Neural-network predictions for real and hypothetical materials.

| Crystal | Space group | System | Theory | Result |
|---|---|---|---|---|
| Ba3CaZn2 | P4/mmm | (001) surface | ML-DFT (PBEsol) | vacuum work function 2.83 eV |
| rhombohedral CuBa3F6(01-12) | R-3 | - | ML-r2SCAN+U+rVV10 | valence band maximum below the vacuum level 2.75 eV |